Surrogate-model predictions

Pnnm PtGe2(110) on Pm-3m NdCd(111) / estimated r²SCAN+rVV10 / work of separation W_sep 2.58 J m-2
cubic V(110) on orthorhombic IrGe(001) / estimated r²SCAN+rVV10 / work of separation W_sep 4.45 J m-2
orthorhombic Ti3B4(001) on tetragonal HfH2(101) / estimated r²SCAN+rVV10 / work of separation W_sep 3.02 J m-2
hexagonal Y5Ge3(10-10) on monoclinic NbSe3(001) / estimated r²SCAN+rVV10 / work of separation W_sep 2.35 J m-2
tetragonal TiAl(110) on rhombohedral NiS(11-20) / estimated r²SCAN+rVV10 / work of separation W_sep 3.12 J m-2
hexagonal Zr5Si3(0001) on orthorhombic SrGa2Te4(010) / estimated r²SCAN+rVV10 (remark: this method failed a lab check: work of separation) / work of separation W_sep 1.67 J m-2
orthorhombic YScO3(110) on cubic Si(110) / estimated r²SCAN+rVV10 / work of separation W_sep 1.72 J m-2
P21/c SrBiO3(010) on Pm-3m BaSnO3(110) / estimated r²SCAN+rVV10 / work of separation W_sep 2.46 J m-2
Pnma Pd3B(001) on Fm-3m La(110) / estimated r²SCAN+rVV10 / work of separation W_sep 3.37 J m-2
hexagonal Tm(10-11) on hexagonal TaS2(0001) / estimated r²SCAN+rVV10 / work of separation W_sep 3.28 J m-2
I41md NbAs(001) on C2/c Cu6Sn5(001) / estimated r²SCAN+rVV10 / work of separation W_sep 3.4 J m-2
hexagonal YSi2(11-20) on trigonal Zr5Te6(10-10) / estimated r²SCAN+rVV10 / work of separation W_sep 1.24 J m-2
Ru(0001) on a NaCl(110) substrate / estimated r²SCAN+rVV10 (remark: this method failed a lab check: a work of adhesion's change between two substrates) / work of separation W_sep 0.66 J m-2
Al(111) on a polar orthorhombic hafnia-type ZrO2(100) substrate / estimated r²SCAN+rVV10 (remark: this method failed a lab check: a work of adhesion's change between two substrates) / work of separation W_sep 1.26 J m-2
tetragonal Sn(110) on orthorhombic Bi2S3(100) / estimated r²SCAN+rVV10 (remark: this method failed a lab check: work of separation) / work of separation W_sep 0.41 J m-2
cubic Ca3SnO(100) on tetragonal AgInTe2(001) / estimated r²SCAN+rVV10 / work of separation W_sep 1.47 J m-2
P63/mmc Nb2GaC(0001) on Fm-3m CaTe(100) / estimated r²SCAN+rVV10 (remark: this method failed a lab check: work of separation) / work of separation W_sep 1.46 J m-2
hexagonal Ru(0001) on cubic K2S(111) / estimated r²SCAN+rVV10 (remark: this method failed a lab check: work of separation) / work of separation W_sep 0.57 J m-2
cubic BaMoO3(100) on orthorhombic YCuS2(100) / estimated r²SCAN+rVV10 (remark: this method failed a lab check: work of separation) / work of separation W_sep 1.12 J m-2
cubic Ac(100) on cubic Y2C3(100) / estimated r²SCAN+rVV10 / work of separation W_sep 1.75 J m-2
Fm-3m TiC(100) on Immm RbO(001) / estimated r²SCAN+rVV10 (remark: this method failed a lab check: work of separation) / work of separation W_sep 0.33 J m-2
tetragonal CoPt(101) on rhombohedral LaCuO3(11-20) / estimated r²SCAN+rVV10 / work of separation W_sep 2.31 J m-2
cubic La(111) on cubic MgPd(100) / estimated r²SCAN+rVV10 / work of separation W_sep 3.2 J m-2
W(110) (Im-3m) on monoclinic NbSe3(10-1) / estimated r²SCAN+rVV10 / work of separation W_sep 1.95 J m-2